# Neural-network predictions for materials that may not exist (not first-principles results)

Calculations on AlAuF₆ (space group R3̄, #148) with ML-r2SCAN yield a shear modulus of elasticity of 33.2 GPa. With ML-r2SCAN+rVV10, we obtain for BeCP₂ (space group I4̄2d, #122) a shear modulus of elasticity of 123 GPa. Calculations on MnZr₆Si₂ (space group P6̄2m, #189) with ML-r2SCAN yield a shear modulus of elasticity of 57 GPa. Calculations on Co₄VGe₆ (space group I4̄2m, #121) with ML-r2SCAN yield a shear modulus of elasticity of 79 GPa. With ML-r2SCAN, we obtain for Zr₃N₂ (space group R3̄m, #166) a shear modulus of elasticity of 112 GPa. With ML-r2SCAN, we obtain for ZnFeSi₆Pt (space group Cm, #8) a shear modulus of elasticity of 64 GPa. Calculations on Nb₄Ag₃NaO₁₂ (space group I4/m, #87) with ML-r2SCAN yield a shear modulus of elasticity of 43.3 GPa. With ML-r2SCAN+rVV10, we obtain for Y3NbS8 (space group R-3m) a shear modulus of elasticity of 14.8 GPa. With ML-r2SCAN, we obtain for Tb6NbBiO13 (space group Pnma) a shear modulus of elasticity of 72 GPa. With ML-r2SCAN+U, we obtain for Sr₄Mn₄MoO₂₈As₇ (space group P1, #1) a shear modulus of elasticity of 30.0 GPa. With ML-r2SCAN, we obtain for Ni₄Co₉U₃ (space group I4/mmm, #139) a shear modulus of elasticity of 63 GPa. Calculations on In₁₁TaS₂₁ (space group I222, #23) with ML-r2SCAN yield a shear modulus of elasticity of 16.4 GPa. Calculations on MnAlTaC (space group P6₃mc, #186) with ML-r2SCAN yield a shear modulus of elasticity of 121 GPa. Calculations on Rh₂PdBa₆ (space group R3̄m, #166) with ML-PBEsol yield a shear modulus of elasticity of 7.5 GPa. Calculations on Ca7MgZn8O16 (space group Cm) with ML-r2SCAN yield a shear modulus of elasticity of 51 GPa. With ML-r2SCAN, we obtain for Ti5Nb2FePd24 (space group P63/mmc) a shear modulus of elasticity of 85 GPa. With ML-PBEsol, we obtain for Y₅BAu₃ (space group P6₃/mcm, #193) a shear modulus of elasticity of 26.6 GPa. Calculations on Nb₃TiO₆ (space group R3̄, #148) with ML-PBEsol yield a shear modulus of elasticity of 75 GPa. Calculations on Hf₄C₂Ge (space group Cmcm, #63) with ML-r2SCAN yield a shear modulus of elasticity of 115 GPa. Calculations on Co₃Fe₂SrSiGe₂ (space group Pm, #6) with ML-r2SCAN yield a shear modulus of elasticity of 58 GPa. With ML-r2SCAN, we obtain for BaAu2NbS4 (space group P1) a shear modulus of elasticity of 13.5 GPa. With ML-r2SCAN, we obtain for Ni3Ir2Zn4GeTi (space group Pm) a shear modulus of elasticity of 60 GPa. Calculations on ordered SrMg₀.₅Zn₂.₅ (space group Cmcm, #63) with ML-r2SCAN yield a shear modulus of elasticity of 16.8 GPa. With ML-r2SCAN, we obtain for Ba2Zn2PtAu (space group P4mm) a shear modulus of elasticity of 13.4 GPa.